Rough figures, taken from calculations and perturbed at random.

If you need the migration barrier (in all three dimensions) for vacancy-mediated phosphorus diffusion on the nitrogen sublattice in wurtzite gallium nitride (+1 charge state), approximate DFT (r2SCAN) gives about 3.72 eV.
Note that the approximate DFT (r2SCAN) lowest energy found relative to the nearest pair (charge -2, 5.36 Å apart) for a calcium–strontium defect pair (CaLa–SrLa) in rhombohedral lanthanum aluminate is about -0.27 eV.
For a gallium–platinum defect pair (GaSi–PtSi) in silicon-I, the binding energy (positive if they attract) (Ga_Si(-1) + Pt_Si(+2) → Ga_Si–Pt_Si(+1)) at the approximate hybrid DFT (HSE06) level of theory is 1.19 eV.
The predicted segregation energy (from the interior of GaN) for Fe incorporated on Ga or In sites at the In0.25Ga0.75N/GaN(0001) heterojunction interface (2.85×10¹⁴ per cm²) (remark: a nearly equal site gives another shift), using approximate DFT (r2SCAN), is -0.14 eV.
The approximate hybrid DFT (HSE06) value of the binding energy (positive if they attract) (between neutral defects) for a germanium–nitrogen defect pair (Ge_Si–N_i) in diamond cubic silicon (Fd-3m) is 0.2 eV.
In this work, the segregation energy (from the interior of Si) for interstitial sodium at the interface of silicon grown on (001)-oriented Si0.75Ge0.25 (1.66×10¹⁴ per cm²) (remark: the alloy is an ordered stand-in) at the approximate DFT (r2SCAN) level is -0.14 eV.
Next is an aluminum–vacancy defect pair (AlSi–VN) in beta-silicon nitride (P63/m), where approximate PBE0 puts the transition level above valence band (0/-1) at 3.5 eV.
